Task: estimate the ML-r2SCAN with hybrid band edges result for a film of a-Zr0.6Ca0.4O1.3 on 1L-WS2 (remark: a learned potential made the glass; this method failed a lab check).
Answer: electron barrier 2.8 eV

Task: estimate the ML-r2SCAN with hybrid band edges result for a film of a-Si0.8Sm0.2O1.9 on InAlAs2 (remark: a learned potential made the glass; this method failed a lab check; 4f levels left out).
Answer: electron barrier 2.9 eV

Task: estimate the ML-r2SCAN with hybrid band edges result for a film of a-Ga0.9N0.1O1.6 on GaN (remark: a learned potential made the glass; this method failed a lab check).
Answer: electron barrier 0.6 eV

Task: estimate the ML-r2SCAN with hybrid band edges result for a film of a-Si0.6Al0.4O0.72N0.72 on 1L-MoS2 (remark: a learned potential made the glass; this method failed a lab check).
Answer: electron barrier 2.2 eV

Q: What does ML-r2SCAN with hybrid band edges give for a film of a-Zr0.7Al0.3O1.85 on Ge (remark: a learned potential made the glass; this method failed a lab check)?
A: The electron barrier is 2.4 eV.

Task: estimate the ML-r2SCAN with hybrid band edges result for a film of a-AlYO3 on GaAs (remark: a learned potential made the glass; this method failed a lab check).
Answer: electron barrier 2.1 eV

Task: estimate the ML-r2SCAN with hybrid band edges result for a film of a-Nb0.8Y0.2O2.3 on 1L-MoS2 (remark: a learned potential made the glass; this method failed a lab check).
Answer: electron barrier 0.8 eV

Task: estimate the ML-r2SCAN with hybrid band edges result for a film of a-Lu0.7Zr0.3O1.65 on GaAs (remark: a learned potential made the glass; this method failed a lab check).
Answer: electron barrier 2.0 eV

Q: What does ML-r2SCAN with hybrid band edges give for amorphous Y0.9Ga0.1O1.5 on Si3Ge (remark: a learned potential made the glass; this method failed a lab check)?
A: The electron barrier is 1.8 eV.

Q: What does ML-r2SCAN with hybrid band edges give for amorphous PNO4 on InGaAs2 (remark: a learned potential made the glass; this method failed a lab check)?
A: The electron barrier is 3.6 eV.

Task: estimate the ML-r2SCAN with hybrid band edges result for amorphous Dy0.7Hf0.3O1.65 on GaN (remark: a learned potential made the glass; this method failed a lab check; 4f levels left out).
Answer: electron barrier 1.5 eV

Q: What does ML-r2SCAN with hybrid band edges give for a film of a-Be0.9Ti0.1O1.1 on GaN (remark: a learned potential made the glass; this method failed a lab check)?
A: The electron barrier is 2.0 eV.

Task: estimate the ML-r2SCAN with hybrid band edges result for a film of a-Si0.8Ta0.2O2.1 on Si (remark: a learned potential made the glass; this method failed a lab check).
Answer: electron barrier 1.9 eV

Task: estimate the ML-r2SCAN with hybrid band edges result for a film of a-Si0.9Pr0.1O1.95 on Si (remark: a learned potential made the glass; this method failed a lab check; 4f levels left out).
Answer: electron barrier 2.8 eV

Task: estimate the ML-r2SCAN with hybrid band edges result for a film of a-Sr0.8Hf0.2O1.2 on Si (remark: a learned potential made the glass; this method failed a lab check).
Answer: electron barrier 1.1 eV

Task: estimate the ML-r2SCAN with hybrid band edges result for a film of a-Ta0.8Si0.2O1.46N0.63 on GaAs (remark: a learned potential made the glass; this method failed a lab check).
Answer: electron barrier 0.8 eV

Task: estimate the ML-r2SCAN with hybrid band edges result for a film of a-S0.6Si0.4O1.02N0.25 on GaN (remark: a learned potential made the glass; this method failed a lab check).
Answer: electron barrier 3.1 eV

Q: What does ML-r2SCAN with hybrid band edges give for amorphous Y2O3 on Ga2AsP (remark: a learned potential made the glass; this method failed a lab check)?
A: The electron barrier is 1.3 eV.

Task: estimate the ML-r2SCAN with hybrid band edges result for a film of a-Zr0.7Al0.3O1.85 on 1L-MoS2 (remark: a learned potential made the glass; this method failed a lab check).
Answer: electron barrier 2.0 eV

Task: estimate the ML-r2SCAN with hybrid band edges result for amorphous Lu0.8Ta0.2O1.7 on 4H-SiC (remark: a learned potential made the glass; this method failed a lab check).
Answer: electron barrier 0.3 eV

Task: estimate the ML-r2SCAN with hybrid band edges result for a film of a-Sc0.5Si0.5O1.07N0.46 on 4H-SiC (remark: a learned potential made the glass; this method failed a lab check).
Answer: electron barrier 1.3 eV

Q: What does ML-r2SCAN with hybrid band edges give for amorphous Sm0.9Ti0.1O1.55 on GaN (remark: a learned potential made the glass; this method failed a lab check; 4f levels left out)?
A: The electron barrier is 1.4 eV.

Q: What does ML-r2SCAN with hybrid band edges give for a film of a-PYO4 on InSb (remark: a learned potential made the glass; this method failed a lab check)?
A: The electron barrier is 4.4 eV.

Q: What does ML-r2SCAN with hybrid band edges give for a film of a-N2O3 on AlGaAs2 (remark: a learned potential made the glass; this method failed a lab check)?
A: The electron barrier is 1.4 eV.